| Crystal | Symmetry | Case | Functional | Remark | Ionization energy [eV] |
|---|---|---|---|---|---|
| AgNdO2(111) slab | R-3m, #166 | from the bulk band edges | ML-HSE | 4f levels left out | 5.3 |